Estimated by a model fitted to DFT

LaRh2(110) (Fd-3m)/HfN(100) (Fm-3m) interface by ML-r²SCAN+rVV10 → work of interfacial separation 3.09 J m⁻²
Ta2Si(112) (CuAl2 structure)/Pt(001) interface by ML-r²SCAN+rVV10 (remark: this method has passed no lab check, and failed one on pairs that react) → work of separation (WoS) 5.11 J m⁻²
SnSe(100) (Pnma)/LaAlO3(0001) (R-3c) interface by ML-r²SCAN+rVV10 → work of interfacial separation 0.55 J m⁻²
Bi2TeO6(010) (Cmce)/Bi2SiO5(110) (Cmc2_1) interface by ML-r²SCAN+rVV10 → work of interfacial separation 0.73 J m⁻²
F-43m GaN(110) on C2/c ZnSiO3(110) by ML-r²SCAN+rVV10 → work of interfacial separation 1.23 J m⁻²
MnIr(101) (P4/mmm)/CaF2(110) (Fm-3m) interface by ML-r²SCAN+rVV10 (remark: this method failed a lab check: work of separation) → work of interfacial separation 0.78 J m⁻²
Ta3B2(110) (P4/mbm)/Au(111) (Fm-3m) interface by ML-r²SCAN+rVV10 → work of interfacial separation 4.18 J m⁻²
Fd-3m LaRh2(100) on R-3m MoB2(10-14) by ML-r²SCAN+rVV10 → work of interfacial separation 3.2 J m⁻²